1. Ho8Ca3Sr2Ba12Si15 (No. 47): ML-r2SCAN interband contribution to ε_2 at 1.25 eV 13.4
2. Sc2Au4InAl intermetallic (No. 164): ML-r2SCAN interband contribution to ε_2 at 1.25 eV 21.4
3. Ba9Zn13In5Ga13 (Immm): ML-r2SCAN interband contribution to ε_2 at 1.25 eV 31.0
4. Ga2Mn3Ti2Ge64C2 (No. 25): ML-r2SCAN interband contribution to ε_2 at 1.25 eV 11.2
5. SrPd3Al2 intermetallic (No. 191): ML-r2SCAN interband contribution to ε_2 at 1.25 eV 27.7
6. Mg3Pt3NiZn2 intermetallic (No. 189): ML-r2SCAN interband contribution to ε_2 at 1.25 eV 26.9
7. YPtBi (P63/mmc): ML-r2SCAN interband contribution to ε_2 at 1.25 eV 24.1
8. YTl2 intermetallic (No. 65): ML-r2SCAN interband contribution to ε_2 at 1.25 eV 36.7
9. Ca2GeAu (No. 225): ML-r2SCAN interband contribution to ε_2 at 1.25 eV 23.2
10. Cu3Zn2Si5Te20 (No. 160): ML-r²SCAN+rVV10 interband contribution to ε_2 at 1.25 eV 8.2
11. CaAuCu2Pt intermetallic (No. 107): ML-r2SCAN interband contribution to ε_2 at 1.25 eV 22.4
12. SrCa4Mg7Ge2Au6 (No. 164): ML-r2SCAN interband contribution to ε_2 at 1.25 eV 26.9
13. Nb2Mn3Ru (C2/m): ML-r2SCAN interband contribution to ε_2 at 1.25 eV 44.2
14. scandium bismuth oxide Sc2BiO2 (No. 139): ML-r2SCAN interband contribution to ε_2 at 1.25 eV 0.369
15. lanthanum iridium silver arsenide La2Ir4AgAs3 (No. 115): ML-r2SCAN interband contribution to ε_2 at 1.25 eV 23.8
16. Nb6TiIn intermetallic (No. 65): ML-r2SCAN interband contribution to ε_2 at 1.25 eV 44.7